## amorphous TiO2-SrO-CaO-Ta2O5 (22.6 mol% SrO, 17.2 mol% CaO and 7.5 mol% Ta2O5, balance TiO2)
ML-DFT-r2SCAN results
remark: a learned potential made the glass
static relative permittivity εr: 19.3

## amorphous HfO2-SiO2-ZnO (36 mol% SiO2 and 27 mol% ZnO, balance HfO2)
ML-DFT-r2SCAN results
remark: a learned potential made the glass
static relative permittivity εr: 11.0

## amorphous Ga61Ba30Zn9 oxide
ML-DFT-r2SCAN results
remark: a learned potential made the glass
static relative permittivity εr: 12.3

## amorphous In45Ta35Si20
ML-DFT-r2SCAN results
remark: a learned potential made the glass
static relative permittivity εr: 20.9

## amorphous H41Fe32N27 at 2.270 g/cm³
ML-DFT-r2SCAN results
remark: a learned potential made the glass
static relative permittivity εr: 12.0

## amorphous Ge44Nb36Si20 oxide
ML-DFT-r2SCAN results
remark: a learned potential made the glass
static relative permittivity εr: 8.5

## amorphous Sb44Al34Y22 oxynitride with 33% N
ML-DFT-r2SCAN results
remark: a learned potential made the glass
static relative permittivity εr: 17.9

## amorphous Ta69Mg24Hf7 oxide
ML-DFT-r2SCAN results
remark: a learned potential made the glass
static relative permittivity εr: 17.2